Output of a DFT surrogate for real and hypothetical materials

* Hf₂Co₆Si₄O₂₁ [R3], (2-1-13)-oriented surface: ML-r2SCAN ionization potential 6.26 eV
* Sr₃WO₆ (tristrontium tungstate) [R-3], (01-12)-oriented surface: ML-r2SCAN ionization potential 4.23 eV
* Sr2TeO [Imm2], (130) surface: ML-r2SCAN+rVV10 ionization potential 3.89 eV
* Sr₆SiN₂Se [Pmn2₁], (010)-oriented surface: ML-r2SCAN ionization potential 2.10 eV
* CdMg₂S₃ [Cc], (001)-oriented surface: ML-r2SCAN ionization potential 6.48 eV
* Na₂HgZrSe₃S [Pmn2₁], (010)-oriented surface: ML-r2SCAN+rVV10 ionization potential 5.03 eV
* C10H12N6O2 [P21/c], (11-1) surface: ML-r2SCAN ionization potential 5.83 eV
* Ba24BeZr5O36 [P-1], (2-10) surface: ML-r2SCAN ionization potential 3.25 eV